# Output of a DFT surrogate for materials that may not exist (not simulated directly)

According to ML-r²SCAN, Ni2RuPt (Cmmm) has a fractional change in magnetic moment per fractional change in volume of 3.40. At the ML-r2SCAN+U and HSE06 level, CaCrF5 (P212121) shows an effective d_33 along the optimum direction of 0.6 pC/N. According to ML-HSE06, CsAlTe2 (Amm2) has a predicted smallest direct gap of 2.69 eV. According to ML-r²SCAN, Ba3BeTl6SeO17 (Cc) has a mean vibrational frequency of 302 cm^-1. According to ML-PBEsol, Sc2Ir2C3 (C2/m) has a N(E_F) of 0.457 per eV per atom. At the ML-r²SCAN level, La8Si3AgAs12Pt13C3 (I4/mmm) shows a L* of 72.2. At the ML-r²SCAN level, Ni9AlBi2 (P4/mmm) shows an imaginary dielectric function ε_2 (interband only) at 2 eV of 22.0. At the ML-r²SCAN level, HfTi2TaN4 (P2/m) shows a ρ × λ (best axis) of 6.15 ×10⁻¹⁶ Ω m². At the ML-r²SCAN level, Ca3Pd8Cu (Pm-3m) shows an imaginary dielectric function ε_2 (interband only) at 3 eV of 10.8. At the ML-r²SCAN level, yttrium fluoride (Cmcm) shows a mean vibrational frequency of 278 cm^-1. At the ML-r²SCAN level, Mg2Rh9Zr (P4/mmm) shows an imaginary dielectric function ε_2 (interband only) at 2 eV of 23.8. At the ML-r²SCAN level, Ca15Mg8Zn2Rh (I4/mmm) shows a width of the widest forbidden frequency range between phonon bands of 5 cm^-1.